{"formula": "AlLa2Rh", "sg": "R3m", "xc": "ML-r2SCAN", "Fermi-surface rms average of v_F [×10⁵ m/s]": 3.08}
{"formula": "CaVSn₃", "sg": "#15", "xc": "ML-r2SCAN", "spin-wave bandwidth [meV]": 241}
{"formula": "SrCaMg22Ni2", "sg": "I4mm", "xc": "ML-r2SCAN", "ε″ (interband, 2 eV)": 15.4}
{"formula": "Nd2ZnRhO6", "sg": "P-1", "xc": "ML-PBEsol+U", "sum of IR intensities [km/mol]": 8578}
{"formula": "Tl2AgMnCl6", "sg": "I4/m", "xc": "ML-r2SCAN+U+rVV10", "spin polarisation P(E_F) [%]": 100}
{"formula": "Ho(0001)/Ti₃SiC₂(0001) junction", "xc": "ML-r2SCAN+rVV10", "ΔΦ (Ho relative to Ti₃SiC₂) [eV]": -1.64}
{"formula": "Hf₃VRh₂", "sg": "#123", "xc": "ML-r2SCAN", "reflectance R(λ_dip) [%]": 39.9}
{"formula": "YLiGe₂S₄", "sg": "#148", "xc": "ML-r2SCAN", "band-gap shift per unit pressure [meV/GPa]": -67}